Estimated by a model fitted to DFT

Nb2B3(010) (Cmcm)/La2O3(110) (Ia-3) | ML-predicted r2SCAN+rVV10 (remark: this method failed a lab check: work of separation) | ideal work of separation (W_sep) 1.55 J/m²
Ir(100) (Fm-3m)/Nb2Se(001) (C2/m) | ML-predicted r2SCAN+rVV10 | ideal work of separation (W_sep) 2.96 J/m²
VIr3(110) (Pm-3m)/Ca2GeO4(010) (Pnma) | ML-predicted r2SCAN+rVV10 (remark: this method failed a lab check: work of separation) | ideal work of separation (W_sep) 1.73 J/m²
Fd-3m YRh2(100) on Pm-3n V3Si(100) | ML-predicted r2SCAN+rVV10 | ideal work of separation (W_sep) 4.51 J/m²
YAg(111) (Pm-3m)/HfB12(111) (Fm-3m) | ML-predicted r2SCAN+rVV10 | ideal work of separation (W_sep) 3.88 J/m²
AlB2(10-12) (P6/mmm)/La2O2Te(103) (I4/mmm) | ML-predicted r2SCAN+rVV10 (remark: this method failed a lab check: work of separation) | ideal work of separation (W_sep) 1.17 J/m²
TiSb2(110) (I4/mcm)/PtF4(010) (Fdd2) | ML-predicted r2SCAN+rVV10 (remark: this method failed a lab check: work of separation) | ideal work of separation (W_sep) 4.66 J/m²
Ru7B3(10-10) (P6_3mc)/Y2C(0001) (R-3m) | ML-predicted r2SCAN+rVV10 | ideal work of separation (W_sep) 3.58 J/m²
Pt2Si3(10-10) (P6_3/mmc)/TiAl(001) (P4/mmm) | ML-predicted r2SCAN+rVV10 | ideal work of separation (W_sep) 4.02 J/m²
V(110) on CaWO4(112) (scheelite structure) | ML-predicted r2SCAN+rVV10 (remark: this method failed a lab check: a work of adhesion's change between two substrates) | separation work 1.75 J/m²
Mo3Si(110) (Pm-3n)/VFeSb(110) (F-43m) | ML-predicted r2SCAN+rVV10 (remark: this method failed a lab check: work of separation) | ideal work of separation (W_sep) 4.2 J/m²
TiH2(112) (I4/mmm)/BaAgP(0001) (P6_3/mmc) | ML-predicted r2SCAN+rVV10 (remark: this method failed a lab check: work of separation) | ideal work of separation (W_sep) 0.69 J/m²
Co2MnAl(100) (Fm-3m)/Ti3AlC(100) (Pm-3m) | ML-predicted r2SCAN+rVV10 | ideal work of separation (W_sep) 5.21 J/m²
YB2(10-10) (P6/mmm)/BAs(110) (F-43m) | ML-predicted r2SCAN+rVV10 (remark: this method failed a lab check: work of separation) | ideal work of separation (W_sep) 2.83 J/m²
Ni2Si(001) (Pnma)/Ti5Te4(110) (I4/m) | ML-predicted r2SCAN+rVV10 | ideal work of separation (W_sep) 1.67 J/m²
Pm-3m NbIr3(100) on P-6m2 MoP(0001) | ML-predicted r2SCAN+rVV10 | ideal work of separation (W_sep) 6.15 J/m²
Be2C(111) (Fm-3m)/MgTiO3(0001) (R-3) | ML-predicted r2SCAN+rVV10 | ideal work of separation (W_sep) 1.97 J/m²
AlNbO4(110) (C2/m)/Cu2O(110) (Pn-3m) | ML-predicted r2SCAN+rVV10 | ideal work of separation (W_sep) 1.1 J/m²
CdSe(10-10) (P6_3mc)/CaMoO4(112) (I4_1/a) | ML-predicted r2SCAN+rVV10 | ideal work of separation (W_sep) 0.61 J/m²
Im-3m Nb(110) on F-43m Li2AgSb(110) | ML-predicted r2SCAN+rVV10 (remark: this method failed a lab check: work of separation) | ideal work of separation (W_sep) 2.5 J/m²
P4mm BaTiO3(100) on P-3m1 CaZn2P2(10-11) | ML-predicted r2SCAN+rVV10 | ideal work of separation (W_sep) 1.19 J/m²
TiSb2(101) (I4/mcm)/Ta2Se(001) (P4/nmm) | ML-predicted r2SCAN+rVV10 | ideal work of separation (W_sep) 0.53 J/m²
Pm-3m HfRu(100) on I4/mcm Fe2B(001) | ML-predicted r2SCAN+rVV10 | ideal work of separation (W_sep) 4.74 J/m²
W2B(101) (I4/mcm)/SrGa4(103) (I4/mmm) | ML-predicted r2SCAN+rVV10 | ideal work of separation (W_sep) 3.14 J/m²